{"compound": "melt-quenched amorphous Te₀.₆₂Si₀.₂₃Ge₀.₁₅", "method": "ML-r²SCAN+D3", "remark": "a learned potential made the glass", "formation energy [eV/atom]": 0.04}
{"compound": "Rb₂ZrSi₃O₉", "space_group": "P6₃/m", "system": "La_Zr", "method": "ML-r²SCAN with HSE06 band edges", "remark": "further charges may be stable", "charge-state transition level (0/-) referenced to the VBM [eV]": 1.72}
{"compound": "Zr5Si4", "space_group": "P41212", "system": "(101) surface", "method": "ML-r²SCAN", "workfunction [eV]": 4.20}
{"compound": "ScB₂(101̄1) [P6/mmm]/BaMoO₃(100) [Pm3̄m] junction, coincidence cell 3", "method": "ML-r²SCAN+rVV10", "remark": "this method failed a lab check", "work of separation per unit area [J m⁻²]": 2.49}
{"compound": "W₂C(101) [Pbcn]/SrZnO₂(001) [Pnma] junction", "method": "ML-r²SCAN+rVV10", "remark": "this method failed a lab check", "work of separation per unit area [J m⁻²]": 2.64}
{"compound": "AgFe deposited on a-HfSiO₄", "method": "ML-r²SCAN", "remark": "a learned potential made the glass", "unrelaxed interfacial separation energy per unit area [J m⁻²]": 0.30}
{"compound": "Bi(0001)/RuO₂(100) interface", "method": "ML-r²SCAN+rVV10", "remark": "this method failed a lab check", "interface separation energy [J m⁻²]": 0.78}
{"compound": "La₃TeO₈", "space_group": "P2", "method": "ML-r²SCAN+U", "shear modulus [GPa]": 41.7}
{"compound": "Al₂Zn₂GaGe₅N₁₁", "space_group": "P1", "system": "V_N×, N-rich", "method": "ML-r²SCAN", "E_form [eV]": 3.25}
{"compound": "Nb₂RuMgSn₂", "space_group": "I4̄2d", "system": "(102) surface, from the bulk band edges", "method": "ML-r²SCAN", "E_vac − E_VBM [eV]": 4.38}
{"compound": "CaMnO(SeO₃)", "space_group": "I4̄", "system": "at 300 K", "method": "ML-r²SCAN+U", "isotopically pure lattice thermal conductivity [W/(m·K)]": 1.49}
{"compound": "CdInPS", "space_group": "P3m1", "method": "ML-r²SCAN", "average lattice thermal conductivity κ_L at 300 K without isotope scattering (Boltzmann transport equation, r2SCAN) [W/(m·K)]": 20.9}